Machine-learning estimates, not calculations

monoclinic HfO2 (space group P21/c), Be atom occupying a Hf site paired with an Y_Hf substitution by ML-HSE06 => neutral binding energy 1.48 eV
α-Al2O3, substitutional Se on the O site paired with one Se atom in place of a host O atom at nearest-neighbour distance by ML-HSE06 => binding energy (positive if they attract) (between neutral defects) 0.31 eV